| Formula | Functional | Remark | Valence-band offset (film minus the substrate) [eV] |
|---|---|---|---|
| praseodymium(III) oxide (01-11) (P-3m1)/magnesium cyanamide (01-12) (R-3m) interface | ML-r2SCAN+rVV10 with HSE06 band edges | 4f levels left out | -0.37 |
| lithium fluoride (100) (Fm-3m)/indium phosphide (111)A (F-43m) interface, fit 3 | ML-r2SCAN+rVV10 with HSE06 band edges | - | -5.44 |
| SiGe(110) (F-43m)/strontium indate (100) (Pnma) interface | ML-r2SCAN+rVV10 with HSE06 band edges | - | 3.07 |
| strontium orthotitanate (001) (I4/mmm)/silicon carbide (110) (F-43m) interface | ML-r2SCAN+rVV10 with HSE06 band edges | - | -2.03 |
| barium hydride chloride (001) (P4/nmm)/yttrium fluoride (010) (Pnma) interface | ML-r2SCAN+rVV10 with HSE06 band edges | - | 4.51 |
| copper(I) iodide (100) (F-43m)/lithium arsenide (10-10) (P63/mmc) interface | ML-r2SCAN+rVV10 with HSE06 band edges | - | -0.61 |
| PZT 50/50 (110) (I4mm) [perovskite (100)]/strontium hydride (011) (Pnma) interface | ML-r2SCAN+rVV10 with HSE06 band edges | - | -0.40 |
| zinc gallate (110) (Fd-3m)/Ca4P2O(001) (I4/mmm) interface | ML-r2SCAN+rVV10 with HSE06 band edges | - | -3.28 |
| strontium metaniobate (011) (P21/c)/lead titanate (100) (Pm-3m) interface, fit 2 | ML-r2SCAN+rVV10 with HSE06 band edges | - | -1.04 |
| lanthanum indate (110) (Pnma)/calcium metatantalate (100) (Pbcn) interface | ML-r2SCAN+rVV10 with HSE06 band edges | - | 0.58 |
| C2/c Li3TaO4(001) on Fd-3m Ge(110), fit 3 | ML-r2SCAN+rVV10 with HSE06 band edges | - | -4.12 |
| strontium telluride (100) (Fm-3m)/silicon(111) (Fd-3m) interface, fit 2 | ML-r2SCAN+rVV10 with HSE06 band edges | - | -1.21 |
| R-3m RbTmS2(10-14) on I-42d CuGaS2(101), fit 2 | ML-r2SCAN+rVV10 with HSE06 band edges | 4f levels left out | -0.50 |
| yttrium fluoride (101) (Pnma)/ScNiBi(110) (F-43m) interface | ML-r2SCAN+rVV10 with HSE06 band edges | - | -7.25 |
| aluminum tetraoxycarbide (110) (Cmc21)/cesium hexachlorostannate (100) (Fm-3m) interface | ML-r2SCAN+rVV10 with HSE06 band edges | - | 0.96 |
| yttrium oxyfluoride (0001) (R-3m)/CuBSe2(110) (I-42d) interface | ML-r2SCAN+rVV10 with HSE06 band edges | - | -2.52 |